Estimated by a model fitted to DFT

Fm-3m ThN(100) on a P-31m Ta2N(10-10) substrate by ML-predicted r²SCAN+rVV10 -> work of separation 4.3 J/m²
Fm-3m Al(100) on a Fd-3m YNi2(111) substrate by ML-predicted r²SCAN+rVV10 -> work of separation 3.54 J/m²
P63/mmc Ti(10-11) on a Pnnm Ti2Se(010) substrate by ML-predicted r²SCAN+rVV10 -> work of separation 3.66 J/m²
P4/mmm CuAu(110) on a P6/mmm CoSn(20-21) substrate by ML-predicted r²SCAN+rVV10 -> work of separation 2.46 J/m²
P63mc ZnO(0001)B on a R-3m KPrO2(0001) substrate by ML-predicted r²SCAN+rVV10 -> work of separation 1.12 J/m²
Fm-3m NbN(100) on a Fd-3m LuRh2(111) substrate by ML-predicted r²SCAN+rVV10 -> work of separation 3.03 J/m²
R32 Ni3S2(10-11) on a Pm-3m ScAl3(110) substrate by ML-predicted r²SCAN+rVV10 -> work of separation 2.16 J/m²
P-3c1 Mg4Nb2O9(0001) on P-3m1 CaMg2Sb2(0001) by ML-predicted r²SCAN+rVV10 -> work of separation 0.9 J/m²
Fm-3m InTe(100) on a R-3m KPrO2(0001) substrate by ML-predicted r²SCAN+rVV10 (remark: this method failed a lab check: work of separation) -> work of separation 0.41 J/m²
Fd-3m YNi2(100) on a Fm-3m ScB12(100) substrate by ML-predicted r²SCAN+rVV10 -> work of separation 4.17 J/m²
CuZn(110) on a MoO2(100) substrate by ML-predicted r²SCAN+rVV10 (remark: this method has passed no lab check, and failed one on pairs that react) -> work of separation 1.39 J/m²
Pnna SnWO4(010) on a Pnma YScO3(110) substrate by ML-predicted r²SCAN+rVV10 -> work of separation 1.18 J/m²